These calculated values have been blurred a little, so none is exact

wurtzite GaN (P63mc), Mg on Ga's site next to P on N's site by approximate HSE06 (remark: Mg_Ga–P_N(+5) may not be converged; Mg_Ga–P_N can rearrange into a lower defect) → binding energy (positive if they attract) (Mg_Ga(0) + P_N(+1) + 4 h⁺ → Mg_Ga–P_N(+5)) 3.63 eV
4H-SiC, complex formed by a substitutional N impurity at the C site and a C vacancy defect (NC–VC) by approximate HSE06 → binding energy (positive if they attract) (between neutral defects) 1.57 eV
ordered Hf₀.₅Zr₀.₅O₂ (Pc), complex formed by a substitutional Al impurity at the Zr site and a substitutional Y impurity at the Hf site (AlZr–YHf), an ordered alloy by approximate HSE06 → binding energy (positive if they attract) (Al_Zr(0) + Y_Hf(0) → Al_Zr–Y_Hf(0)) 0.94 eV
diamond cubic Si (Fd-3m), Ge on Si's site next to interstitial Si by approximate HSE06 → binding energy (positive if they attract) (between neutral defects) 0.12 eV
ferroelectric orthorhombic HfO₂, complex formed by a substitutional F impurity at the O site and a Hf vacancy defect (FO–VHf) by approximate HSE06 (remark: the host may rearrange around F_O–v_Hf(0); F_O–v_Hf can rearrange into a lower defect; the host may rearrange around v_Hf(-1); v_Hf can rearrange into a lower defect) → binding energy (positive if they attract) (F_O(+1) + v_Hf(-1) → F_O–v_Hf(0)) 1.41 eV
beta-Ga2O3 (C2/m), S on O's site next to Si on Ga's site by approximate HSE06 → binding energy (positive if they attract) (S_O(0) + Si_Ga(+1) → S_O–Si_Ga(+1)) 0.12 eV
α-Al₂O₃ (R3̄c), complex formed by a substitutional N impurity at the O site and a substitutional Si impurity at the Al site (NO–SiAl) by approximate HSE06 → binding energy (positive if they attract) (between neutral defects) 5.98 eV
c-BN, complex formed by a substitutional C impurity at the N site and a substitutional O impurity at the N site (CN–ON) by approximate HSE06 → binding energy (positive if they attract) (C_N(-1) + O_N(+1) → C_N–O_N(0)) 1.13 eV
2H-WSe2 (P63/mmc), Nb on W's site next to a vacancy of W by approximate HSE06 → binding energy (positive if they attract) (Nb_W(-1) + v_W(-2) → Nb_W–v_W(-3)) -0.36 eV
diamond-cubic Ge (Fd3̄m), complex formed by a substitutional C impurity and a substitutional C impurity (CGe–CGe) by approximate HSE06 → binding energy (positive if they attract) (C_Ge(0) + C_Ge(0) + 2 e⁻ → C_Ge–C_Ge(-2)) -0.95 eV
m-ZrO₂, complex formed by a substitutional Si impurity at the Zr site and a substitutional Sr impurity at the Zr site (SiZr–SrZr) by approximate HSE06 → binding energy (positive if they attract) (Fermi level at mid-gap) 0.83 eV
alpha-quartz SiO₂, complex formed by a substitutional C impurity at the O site and a substitutional Sn impurity at the Si site (CO–SnSi) by approximate HSE06 → binding energy (positive if they attract) (C_O(-1) + Sn_Si(0) → C_O–Sn_Si(-1)) 1.11 eV
tetragonal rutile SnO₂, complex formed by a substitutional Sb impurity at the Sn site and a substitutional Ta impurity at the Sn site (SbSn–TaSn) by approximate HSE06 → binding energy (positive if they attract) (between neutral defects) -0.25 eV
C (Fd3̄m), complex formed by a substitutional B impurity and a substitutional P impurity (BC–PC) by approximate HSE06 → binding energy (positive if they attract) (Fermi level at mid-gap) 0.85 eV
beta-Si₃N₄, complex formed by a substitutional C impurity at the Si site and a substitutional C impurity at the Si site (CSi–CSi) by approximate HSE06 (remark: C_Si–C_Si(-4) may not be converged) → binding energy (positive if they attract) (C_Si(-2) + C_Si(-2) → C_Si–C_Si(-4)) 1.33 eV
zinc-blende CdTe (F-43m), Ga on Cd's site next to In on Cd's site by approximate HSE06 → binding energy (positive if they attract) (Ga_Cd(+1) + In_Cd(+1) → Ga_Cd–In_Cd(+2)) -0.1 eV
zinc blende Si₀.₅Ge₀.₅, complex formed by a substitutional As impurity at the Si site and a substitutional P impurity at the Si site (AsSi–PSi), an ordered alloy by approximate HSE06 (remark: As_Si–P_Si can rearrange into a lower defect; P_Si(+1) can rearrange into a lower defect) → binding energy (positive if they attract) (As_Si(+1) + P_Si(+1) → As_Si–P_Si(+2)) -0.21 eV
2H-WS2 (P63/mmc), N on S's site next to Nb on W's site by approximate HSE06 → binding energy (positive if they attract) (between neutral defects) -0.54 eV
C-type Y₂O₃, complex formed by a substitutional N impurity at the O site and H at an interstitial site (N_{O}–Hᵢ) by approximate HSE06 → binding energy (positive if they attract) (N_O(-1) + H_i(-1) → N_O–H_i(-2)) -0.24 eV
hafnon (HfSiO₄), complex formed by a substitutional Ti impurity at the Hf site and a Si vacancy defect (TiHf–VSi) by approximate HSE06 (remark: Ti_Hf–v_Si(0) can rearrange into a lower defect; the host may rearrange around Ti_Hf–v_Si(0); Ti_Hf–v_Si can rearrange into a lower defect; v_Si(0) can rearrange into a lower defect; v_Si can rearrange into a lower defect) → binding energy (positive if they attract) (between neutral defects) 0.56 eV
wurtzite AlN (P63mc), Ge on Al's site next to Li on Al's site by approximate HSE06 → binding energy (positive if they attract) (between neutral defects) 5.21 eV
wurtzite BeO (P6₃mc), complex formed by a substitutional B impurity at the Be site and a Be vacancy defect (BBe–VBe) by approximate HSE06 → binding energy (positive if they attract) (B_Be(+1) + v_Be(+1) → B_Be–v_Be(+2)) -0.28 eV